Task: estimate the ML-r²SCAN+rVV10 result for Cs6MgBr8 (Fm-3m).
Answer: valence-band density-of-states effective mass 14.1 m0

Q: What does ML-r²SCAN give for PS4N3O16F4 (Fm-3)?
A: The valence-band density-of-states effective mass is 21.9 m0.

Task: estimate the ML-r²SCAN+rVV10 result for CsAuS3 (C2/c).
Answer: valence-band density-of-states effective mass 3.82 m0

Task: estimate the ML-r²SCAN+rVV10 result for C4H12Cl3CuAs2 (C2/c).
Answer: valence-band density-of-states effective mass 13.1 m0

Task: estimate the ML-r²SCAN+U result for ZnSO4 (F-43m).
Answer: valence-band density-of-states effective mass 14.2 m0

Task: estimate the ML-r²SCAN+rVV10 result for Cs2GeSe3 (C2/m).
Answer: valence-band density-of-states effective mass 3.9 m0

Task: estimate the ML-r²SCAN+rVV10 result for O11H12N4 (P-1).
Answer: valence-band density-of-states effective mass 16.1 m0

Q: What does ML-r²SCAN give for Mn3IrO4I2 (Amm2)?
A: The valence-band density-of-states effective mass is 3.49 m0.

Task: estimate the ML-r²SCAN result for KSnBi (P6_3mc).
Answer: valence-band density-of-states effective mass 0.71 m0

Task: estimate the ML-r²SCAN+rVV10 result for YGaSe3 (Cm).
Answer: valence-band density-of-states effective mass 1.63 m0

Task: estimate the ML-r²SCAN+U result for KTlNiF6 (Imma).
Answer: valence-band density-of-states effective mass 7.6 m0

Q: What does ML-r²SCAN give for FrK2ZnF5 (P4/mbm)?
A: The valence-band density-of-states effective mass is 9.7 m0.

Q: What does ML-r²SCAN give for Al4Tl4TeS7 (P2_1/m)?
A: The valence-band density-of-states effective mass is 1.36 m0.

Task: estimate the ML-r²SCAN+U result for melilite-type Sr2MnGe2O7.
Answer: valence-band density-of-states effective mass 17.8 m0

Q: What does ML-r²SCAN+U give for CrGaH6 (R-3)?
A: The valence-band density-of-states effective mass is 4.8 m0.

Q: What does ML-r²SCAN+U give for Mn2ReAgH2F9 (P-1)?
A: The valence-band density-of-states effective mass is 11.2 m0.

Task: estimate the ML-r²SCAN+U result for YbZnB5O10 (P-1).
Answer: valence-band density-of-states effective mass 9.8 m0

Task: estimate the ML-r²SCAN result for MgBaS2 (Pmn2_1).
Answer: valence-band density-of-states effective mass 1.48 m0

Task: estimate the ML-r²SCAN+U+rVV10 result for Rb2CuPbCl6 (P-1).
Answer: valence-band density-of-states effective mass 2.09 m0

Task: estimate the ML-r²SCAN result for TlO (P2_1/c).
Answer: valence-band density-of-states effective mass 2.39 m0

Task: estimate the ML-r²SCAN+rVV10 result for Ba3CaFeTe4Se (P31c).
Answer: valence-band density-of-states effective mass 4.3 m0

Q: What does ML-r²SCAN+rVV10 give for Mg3BeTe4 (I-42m)?
A: The valence-band density-of-states effective mass is 1.92 m0.

Q: What does ML-r²SCAN give for CsRa(BH4)3 (P2_12_12)?
A: The valence-band density-of-states effective mass is 7.9 m0.

Q: What does ML-r²SCAN+U give for CaZnNiF6 (P-31c)?
A: The valence-band density-of-states effective mass is 26.6 m0.

Task: estimate the ML-r²SCAN+U result for FeTi2GeO6 (R3).
Answer: valence-band density-of-states effective mass 10.5 m0

Q: What does ML-r²SCAN give for Ca2ScSbO6 (R-3)?
A: The valence-band density-of-states effective mass is 4.5 m0.

Task: estimate the ML-r²SCAN result for RaFeCu2As4S5 (I-42m).
Answer: valence-band density-of-states effective mass 4.3 m0

Task: estimate the ML-r²SCAN+rVV10 result for CaCdOTe (P6_3mc).
Answer: valence-band density-of-states effective mass 1.77 m0

Q: What does ML-r²SCAN+rVV10 give for Hg3GeS2F6 (P-3m1)?
A: The valence-band density-of-states effective mass is 9.4 m0.

Task: estimate the ML-r²SCAN result for Sr5Cr2N7 (P-1).
Answer: valence-band density-of-states effective mass 7.0 m0

Task: estimate the ML-r²SCAN result for NaCaGaF6 (P-31c).
Answer: valence-band density-of-states effective mass 35.8 m0

Q: What does ML-r²SCAN+rVV10 give for K3CoSe3 (P21/c)?
A: The valence-band density-of-states effective mass is 8.1 m0.